Compound; Functional; Valence band discontinuity ΔE_v (positive if higher in Ar) [eV]
Fm-3m Ar(100) on I4/mmm Sr4As2O(001), fit 2; ML-r2SCAN+rVV10 with HSE06 band edges; -7.25